Estimates, from a fitted model

# ML-estimated atomic volume Ω [Å³]; ML-estimated bulk modulus [GPa]; ML-estimated Debye characteristic temperature [kelvin]; ML-estimated Young's modulus [GPa]; ML-estimated formation enthalpy per atom [eV per atom]
K5TlC0.9Mn0.1Se3O3, 27, 20, 180, 23.2, -1.36
Sr9Cu6F2, 31, 25, 190, 30.0, -0.67
SnHg6As4Cl6, 26, 31, 150, 32.9, -0.56
CsBaTe2, 44, 21, 140, 29.2, -1.49
FeBi2Se2Br3O7, 18.9, 36, 210, 43.5, -1.10
NaScSi2S6, 22, 33, 310, 45.3, -1.31
RbCr2SeO3F5, 14.6, 37, 310, 63, -2.35
Rb2NaZn2H5Zr4O14, 12.6, 68, 380, 87, -2.46